Rough figures, taken from calculations and perturbed at random

formula & system & method & result \\
\hline
Hf0.5Zr0.5O2 in hafnia's polar orthorhombic form, with Hf and Zr in alternate (001) planes & C_O-La_Zr pair & approximate HSE06 & neutral binding energy 3.43 eV \\
fluorite CaF2 & first-neighbour pair formed by La occupying one Ca site and one F atom in an interstitial position & approximate HSE06 & equilibrium binding energy at mid-gap 0.93 eV \\
2H-WS2 & Cl on S's site next to Cl on S's site & approximate HSE06 & binding energy (positive if they attract) (Cl_S(0) + Cl_S(0) + e⁻ → Cl_S–Cl_S(-1)) 0.39 eV \\
germanium & F_i defect with Bi substituting for Ge as its nearest neighbour & approximate HSE06 & binding energy with pair and constituents neutral 1.62 eV \\